# ML estimates for possibly hypothetical materials

ML-r2SCAN meta-GGA run on VFeRuSi in F-43m finished: plasma frequency ω_p = 2.54 eV
ML-r2SCAN meta-GGA run on Se₇Mo₄Ru in P1, no. 1 finished: plasma frequency ω_p = 0.75 eV
ML-r2SCAN meta-GGA run on Mg₇Sc₃Zn₄Ga₉ in Cmcm, no. 63 finished: unscreened plasma frequency ω_p from the r²SCAN functional = 3.48 eV
ML-r2SCAN meta-GGA run on Ni₂TaSi in Pnma, no. 62 finished: plasma frequency ω_p = 2.37 eV
ML-r2SCAN meta-GGA run on Ti3Au4N2 in P-3m1 finished: plasma frequency ω_p = 3.84 eV
ML-r2SCAN meta-GGA run on Zr₂CuAl₄ in Im3̄, no. 204 finished: plasma frequency ω_p = 3.18 eV
ML-r2SCAN meta-GGA run on Sc2IrAs6 in Cmmm finished: plasma frequency ω_p = 4.37 eV
ML-r2SCAN meta-GGA run on MgRh₄Al₃ in P4/mmm, no. 123 finished: plasma frequency ω_p = 4.90 eV
ML-r2SCAN meta-GGA run on La₂Gd₂Pd₃Ru in Im3̄m, no. 229 finished: plasma frequency ω_p = 3.89 eV
ML-r2SCAN meta-GGA run on Ga₂V₃O₈ in R3̄m, no. 166 finished: plasma frequency ω_p = 0.58 eV
ML-r2SCAN+rVV10 run on BaMg2SnSb in I-4m2 finished: plasma frequency ω_p = 3.90 eV
ML-r2SCAN meta-GGA run on Ca3La3NiAg in P4/mmm finished: plasma frequency ω_p = 2.79 eV